- Ga2 Se3 in R-3m, no. 166, (11-20)-oriented surface: ML-r2SCAN WF 5.42 eV
- Bi6 Ca1 S4 in P-3m1, no. 164: ML-r2SCAN intraband plasma frequency 1.33 eV
- CsInF3 in Fm-3m: ML-PBEsol formation enthalpy -2.51 eV/atom
- Nb5N6(0001) (P63/mcm) on SrBiO3(10-1) (P21/c): ML-r²SCAN+rVV10 (remark: this method failed a lab check) ideal work of separation (W_sep) 3.62 J/m^2
- Cu3 Ga3 Lu1 O12 Rh1 in R3, no. 146, neutral copper vacancy (V_Cu), Cu-rich: ML-r2SCAN formation energy E_f 3.88 eV
- AuIn2 on InAs(110): ML-r²SCAN with HSE06 band edges (remark: this method failed a lab check) barrier height Φ_Bn -0.31 eV
- Sr3Ag(C2O4)3·3H2O in P-1, no. 2: ML-HSE06 estimated band-gap energy 2.64 eV
- Ag1 B4 O9 S7 W3 in Pmn21, no. 31, (100)-oriented surface, from the bulk band edges: ML-r2SCAN ionization potential (IP) 6.35 eV